Approximate values from a learned model for materials that may not exist

With ML-r2SCAN, we obtain for ZrCoRhIn [F-43m, No. 216] a transverse wave speed c<sub>T</sub> of 2.8 km s⁻¹.
With ML-r2SCAN, we obtain for ScMgHg<sub>2</sub> [P4mm, No. 99] a transverse wave speed c<sub>T</sub> of 1.8 km s⁻¹.
With ML-r2SCAN, we obtain for La<sub>6</sub>InSi<sub>9</sub>Mo<sub>2</sub>Pt<sub>12</sub> [Imm2, No. 44] a transverse wave speed c<sub>T</sub> of 2.3 km s⁻¹.
With ML-r2SCAN, we obtain for Zr<sub>3</sub>Al<sub>3</sub>Ag<sub>7</sub>Po<sub>6</sub> [P-62c, No. 190] a transverse wave speed c<sub>T</sub> of 1.5 km s⁻¹.
With ML-r2SCAN, we obtain for Y<sub>7</sub>In<sub>2</sub>Ga<sub>3</sub>Cu<sub>8</sub> [R3, No. 146] a transverse wave speed c<sub>T</sub> of 2.4 km s⁻¹.
With ML-r2SCAN, we obtain for La4Co4BRu4C3 [C2] a transverse wave speed c<sub>T</sub> of 2.4 km s⁻¹.
Calculations on Ti<sub>6</sub>YSi [Pm-3, No. 200] with ML-r2SCAN yield a transverse wave speed c<sub>T</sub> of 3.0 km s⁻¹.
Calculations on ErAl<sub>12</sub> [I4/mmm, No. 139] with ML-r2SCAN yield a transverse wave speed c<sub>T</sub> of 3.1 km s⁻¹.
With ML-r2SCAN, we obtain for Mn<sub>5</sub>O<sub>2</sub>N<sub>5</sub> [C2/m, No. 12] a transverse wave speed c<sub>T</sub> of 4.1 km s⁻¹.
Calculations on In6TeO12 [R-3] with ML-r2SCAN+rVV10 yield a transverse wave speed c<sub>T</sub> of 3.0 km s⁻¹.
With ML-r2SCAN, we obtain for InZn<sub>2</sub>PN [Cmcm, No. 63] a transverse wave speed c<sub>T</sub> of 2.6 km s⁻¹.
With ML-r2SCAN, we obtain for Fe<sub>7</sub>GaC<sub>2</sub> [Fm-3m, No. 225] a transverse wave speed c<sub>T</sub> of 3.1 km s⁻¹.
With ML-r2SCAN+rVV10, we obtain for YH<sub>23</sub>C<sub>18</sub>SO<sub>12</sub> [P-1, No. 2] a transverse wave speed c<sub>T</sub> of 2.2 km s⁻¹.
Calculations on Mg3Y2Cr [Cmmm] with ML-r2SCAN yield a transverse wave speed c<sub>T</sub> of 2.8 km s⁻¹.
With ML-r2SCAN+U, we obtain for YFe<sub>4</sub>Sb<sub>9</sub>TeO<sub>24</sub> [P-31c, No. 163] a transverse wave speed c<sub>T</sub> of 2.7 km s⁻¹.
Calculations on Cu7Zn4Si [P-1] with ML-r2SCAN yield a transverse wave speed c<sub>T</sub> of 2.3 km s⁻¹.
Calculations on Mg<sub>2</sub>Pd<sub>8</sub>Bi [C2/m, No. 12] with ML-r2SCAN yield a transverse wave speed c<sub>T</sub> of 1.9 km s⁻¹.
Calculations on CoRh<sub>3</sub>Ge<sub>4</sub> [Pm, No. 6] with ML-r2SCAN yield a transverse wave speed c<sub>T</sub> of 2.9 km s⁻¹.
With ML-r2SCAN+rVV10, we obtain for Al<sub>2</sub>Ga<sub>5</sub>Bi<sub>3</sub>Se<sub>15</sub> [Pba2, No. 32] a transverse wave speed c<sub>T</sub> of 1.8 km s⁻¹.
Calculations on Pr<sub>2</sub>MgSn<sub>6</sub> [P4/mmm, No. 123] with ML-r2SCAN yield a transverse wave speed c<sub>T</sub> of 1.8 km s⁻¹.
Calculations on P<sub>2</sub>Au<sub>6</sub>Se<sub>3</sub>S<sub>3</sub>O<sub>2</sub> [Immm, No. 71] with ML-r2SCAN yield a transverse wave speed c<sub>T</sub> of 1.12 km s⁻¹.
With ML-r2SCAN, we obtain for Ba3Co4Sn4 [I-43m] a transverse wave speed c<sub>T</sub> of 2.2 km s⁻¹.
With ML-r2SCAN, we obtain for Sr<sub>2</sub>NbAu<sub>3</sub>Al<sub>4</sub> [Pm, No. 6] a transverse wave speed c<sub>T</sub> of 2.2 km s⁻¹.
With ML-r2SCAN, we obtain for BaCoZn<sub>2</sub>Ge [P4/mmm, No. 123] a transverse wave speed c<sub>T</sub> of 2.5 km s⁻¹.
With ML-r2SCAN, we obtain for AgVPd6 [P4/mmm] a transverse wave speed c<sub>T</sub> of 2.3 km s⁻¹.
With ML-r2SCAN, we obtain for Ba<sub>2</sub>MgCr<sub>2</sub>Ga<sub>3</sub>W<sub>2</sub> [P3m1, No. 156] a transverse wave speed c<sub>T</sub> of 2.2 km s⁻¹.
With ML-r2SCAN, we obtain for CuMg<sub>3</sub>Sn<sub>2</sub>S<sub>8</sub> [Imm2, No. 44] a transverse wave speed c<sub>T</sub> of 2.6 km s⁻¹.
Calculations on V<sub>6</sub>GeSi [P4/mmm, No. 123] with ML-r2SCAN yield a transverse wave speed c<sub>T</sub> of 3.5 km s⁻¹.
Calculations on SrRhSn [P4/nmm] with ML-r2SCAN yield a transverse wave speed c<sub>T</sub> of 2.0 km s⁻¹.
With ML-r2SCAN+rVV10, we obtain for AgSi<sub>2</sub>As<sub>3</sub> [Cc, No. 9] a transverse wave speed c<sub>T</sub> of 2.7 km s⁻¹.
With ML-r2SCAN, we obtain for Y6PdZn [I4/mmm] a transverse wave speed c<sub>T</sub> of 2.3 km s⁻¹.
Calculations on LaFe4Zn [Cmmm] with ML-r2SCAN yield a transverse wave speed c<sub>T</sub> of 2.5 km s⁻¹.